Surrogate-model predictions

4H-SiC [P63mc], Se in place of one C atom beside a C_Si substitution by surrogate HSE06 → association energy for C_Si(0) + Se_C(+2) → C_Si–Se_C(+2) 1.04 eV